# Approximate values from a learned model for possibly hypothetical materials

- Ca$_{2}$AgCu$_{6}$ (Fm$\bar{3}$m): ML-DFT-r2SCAN estimated band gap 0.00 eV
- Sr$_{0.62}$Si$_{0.22}$Al$_{0.16}$O$_{1.3}$ glass: an ML model of a learned potential density 3.89 g/cm³
- Ti (10$\bar{1}$0)/MoS$_{2}$ monolayer: ML-r2SCAN+rVV10 unrelaxed work of separation 4.26 J/m²
- NaCa$_{2}$Mn$_{2}$CuPO$_{8}$ (P$\bar{1}$): ML-r2SCAN+U+rVV10 shear modulus 43.7 GPa
- RbOH·H$_{2}$O (Cmc2$_{1}$), rubidium-site strontium (SrRb): ML-r2SCAN with HSE06 band edges (remark: further charges may be stable) transition level above valence band (+1/0) 6.13 eV
- ordered Cs$_{0.5}$Li$_{0.5}$GaTeSe (P2$_{1}$/m): ML-r2SCAN+rVV10 (remark: without LO-TO splitting) highest zone-center phonon frequency 351 cm⁻¹
- Gd$_{3}$MnGaS$_{7}$ (P6$_{3}$): ML-DFT-r2SCAN bulk modulus 63 GPa
- CsAgIn2Te4 (Pnnm), (010) surface, from the bulk band edges: ML-r2SCAN+rVV10 ionization potential 3.24 eV
- Sr$_{8}$Pd$_{23}$HfS$_{32}$(100) surface (I$\bar{4}$m2): ML-DFT-r2SCAN work function 4.40 eV
- Ir$_{5}$AgIn$_{2}$B$_{2}$ (P4/mbm), paired In-on-Ag and Ag-on-In antisites, charge: 0: ML-DFT-r2SCAN energy to exchange two nearby atoms 0.26 eV
- BaGaO(BO3) (Pccn): ML-DFT-HSE06 estimated band gap 5.73 eV
- Ag$_{3}$Co in contact with a-HfO$_{2}$: ML-DFT-r2SCAN (remark: a learned potential made the glass) unrelaxed work of separation 0.63 J/m²
- monolayer WSi2N4 on AuIn2(111): ML-r2SCAN+rVV10 with HSE06 band edges (remark: this method failed a lab check) electron barrier 0.87 eV
- Si$_{0.61}$Ge$_{0.31}$Ca$_{0.08}$O$_{1.92}$ glass: ML-DFT-r2SCAN (remark: a learned potential made the glass) static dielectric constant 5.15
- NiAuInSb (F$\bar{4}$3m): ML-DFT-r2SCAN plasma frequency 6.25 eV
- glassy Zr$_{0.4}$Ni$_{0.31}$P$_{0.29}$: ML-DFT-r2SCAN (remark: a learned potential made the glass) density 6.63 g/cm³
- La10Al18Ga2Cu3Tc (P4/mmm): ML-DFT-r2SCAN formation energy -0.47 eV per atom
- Rh (111)/ZrSe$_{2}$ monolayer: ML-r2SCAN+rVV10 with HSE06 band edges (remark: this method failed a lab check) electron barrier 0.41 eV
- Zr$_{2}$MnNiP$_{2}$ (P3), interstitial manganese (Mn$_\text{i}$) diffusion, path: the easiest: ML-r2SCAN on a learned potential's paths migration barrier 0.98 eV
- Cs$_{3}$InSb$_{2}$ (Pnma), temp. 300 K: ML-r2SCAN+rVV10 isotopically pure lattice thermal conductivity 0.35 W/(m K)
- Td-WTe$_{2}$/MoSi$_{2}$N$_{4}$ monolayer: ML-r2SCAN+rVV10 unrelaxed work of separation 0.26 J/m²
- La$_{4}$Al$_{2}$O$_{9}$(110) surface (P2$_{1}$/c), from the bulk band edges: ML-DFT-r2SCAN ionization potential 5.46 eV
- Pa3Rh3Sb4 (I-43d), Mn on Sb's site: ML-DFT-HSE06 (remark: further charges may be stable) transition level above valence band (+1/0) 0.08 eV
- orthorhombic Sc$_{2}$W$_{3}$O$_{12}$, oxygen-site chlorine (ClO): ML-DFT-HSE06 (remark: further charges may be stable) transition level above valence band (+1/0) 4.18 eV